Values estimated by a neural network for known or invented materials (not simulated directly)

Crystal & Space group & Theory & C33 [GPa] \\
\hline
Na2Sn2S5 & Cmcm & ML-r²SCAN & 59 \\
hexagonal In$_{4}$Al$_{2}$S$_{9}$ & P6$_{3}$cm, #185 & ML-r2SCAN+rVV10 & 100 \\
tetragonal CeRh$_{2}$B$_{2}$C & I4/mmm, #139 & ML-r²SCAN & 318 \\
rhombohedral BaCa$_{2}$MgW$_{2}$Se$_{10}$ & R3, #146 & ML-r2SCAN+rVV10 & 45 \\
orthorhombic ScInSi$_{2}$Ag$_{2}$O$_{8}$ & P2$_{1}$2$_{1}$2, #18 & ML-r²SCAN & 207 \\
Ba2Cd3HgSb4 & P-3m1 & ML-r2SCAN+rVV10 and r2SCAN & 65 \\
tetragonal Sr$_{2}$MgCu$_{4}$Ge$_{3}$ & P-4m2, #115 & ML-r²SCAN & 108 \\
Sc3Ti2Fe10Si2N3 & R3 & ML-r²SCAN & 292 \\
trigonal YScLa$_{2}$Ge$_{2}$ & P-3m1, #164 & ML-r²SCAN & 104 \\
monoclinic SrSnAs & P2$_{1}$/c, #14 & ML-r²SCAN & 66 \\
Hf3NbGaGe7 & Imm2 & ML-r²SCAN & 223 \\
Hf8Zr24Co3Ni8Pd & I-4m2 & ML-r²SCAN & 171 \\
triclinic KMgBP$_{2}$Se$_{8}$ & P-1, #2 & ML-r²SCAN & 34 \\
Na6VF12 & R-3 & ML-r²SCAN & 60 \\
tetragonal Sc$_{2}$Al$_{2}$Ag$_{2}$W$_{4}$O$_{19}$ & P4mm, #99 & ML-r²SCAN & 159 \\
orthorhombic CaLa$_{2}$Ga & Cmcm, #63 & ML-r²SCAN & 52 \\
orthorhombic Lu$_{5}$BiSe$_{4}$ & Immm, #71 & ML-r²SCAN & 143 \\
Y3PtSn5 & P-62m & ML-r²SCAN & 117 \\
tetragonal Y$_{2}$ZnRh$_{3}$Ga$_{4}$ & P-4m2, #115 & ML-r²SCAN & 157 \\
hexagonal Hf$_{6}$PdIn$_{2}$ & P-62m, #189 & ML-r²SCAN & 168 \\
tetragonal YSn$_{2}$NbO$_{8}$ & I-4m2, #119 & ML-r²SCAN & 395 \\
orthorhombic La$_{2}$FeS & Cmcm, #63 & ML-r²SCAN & 101 \\
SrWF5 & C2/c & ML-r2SCAN+U & 103 \\
tetragonal Y$_{2}$NiCu$_{3}$In$_{2}$ & P4/nmm, #129 & ML-r²SCAN & 126 \\